## Pt4Ge (space group P-1, No. 2)
ML-r²SCAN results
bulk elastic modulus: 216 GPa

## ordered LiYSn0.4Ge0.6 (space group C2, No. 5)
ML-r²SCAN results
bulk elastic modulus: 57 GPa

## Ti6Al4Cu5Ni10 (space group P1)
ML-r²SCAN results
bulk elastic modulus: 174 GPa

## Nb9V2In3SnO33 (space group P-31m, No. 162)
ML-r²SCAN+rVV10 results
bulk elastic modulus: 160 GPa

## MgTiN2 (space group I41/amd, No. 141)
ML-r²SCAN results
bulk elastic modulus: 223 GPa

## RuOs2O6 (space group Pmmn, No. 59)
ML-r²SCAN results
bulk elastic modulus: 276 GPa

## Sc7TiAl2Ga5Pt3 (space group Pmm2)
ML-r²SCAN results
bulk elastic modulus: 108 GPa

## Ba7GdAlZrTi6O24 (space group R3m, No. 160)
ML-r²SCAN results
bulk elastic modulus: 137 GPa

## Cr5Fe6W2O21 (space group P-4m2, No. 115)
ML-r²SCAN results
bulk elastic modulus: 205 GPa

## LiCo14Ni6 (space group P-3m1, No. 164)
ML-r²SCAN results
bulk elastic modulus: 193 GPa

## Y2CuAl (space group R3m, No. 160)
ML-r²SCAN+rVV10 results
bulk elastic modulus: 62 GPa

## NaPrP2S6 (space group P21/c, No. 14)
ML-r²SCAN+rVV10 results
bulk elastic modulus: 31 GPa